Estimates, from a fitted model

For each compound: ML-estimated C12 [GPa]; ML-estimated thermal conductivity [W m⁻¹ K⁻¹]; ML-estimated atomic volume [Å³]
Al<sub>0.8</sub>Co<sub>6.2568</sub>Pd<sub>0.0632</sub>W<sub>0.88</sub> | 170 19.4 11.6
Pb0.91Ge0.09 | 36 12.1 30
In<sub>0.064</sub>Al<sub>0.736</sub>Co<sub>6.32</sub>W<sub>0.88</sub> | 170 18.4 11.6
CsTb<sub>6</sub>BrO<sub>12</sub> | 80 1.76 15.5
Ca<sub>0.9</sub>Yb<sub>0.1</sub> | 15 45.9 44
Nd<sub>21</sub>Mn<sub>8</sub>C<sub>12</sub>Sb<sub>7</sub> | 44 1.67 22
Mn<sub>0.8</sub>Ga<sub>0.2</sub>CuS<sub>2</sub> | 58 2.11 18.5
F<sub>2</sub> | 3.6 2.33 15.2
Sr<sub>3</sub>FeHO<sub>4</sub> | 56 1.71 14.2
ordered Rb<sub>0.5</sub>Cs<sub>0.5</sub>Cl | 7.9 0.92 36
Rb<sub>3</sub>GeI<sub>4</sub>Cl<sub>3</sub> | 8 0.410 38
Fe<sub>2.125</sub>Ge<sub>0.8</sub>Ca<sub>0.081</sub>Mg<sub>0.069</sub>Al<sub>1.9</sub>Si<sub>3</sub>O<sub>12</sub> | 110 3.75 10.1
BaSm<sub>0.9</sub>YbCuN<sub>0.1</sub>O<sub>5</sub> | 68 2.66 13.6
ZnCF6 | 8 2.45 11.9
CaIF | 18 2.33 25
K<sub>2</sub>PdBr<sub>6</sub> | 13 0.78 30